Output of a DFT surrogate for materials that may not exist (not simulated directly).

We ran ML-r²SCAN+rVV10 with HSE06 band edges on platinum (111) bonded to Li-terminated γ-LiAlO2-structured lithium aluminate (101) and found that its Φ_Bn is 3.63 eV.
When güggenite (MgCu2O3) is calculated with ML-r²SCAN+U, the B_0 is 123 GPa.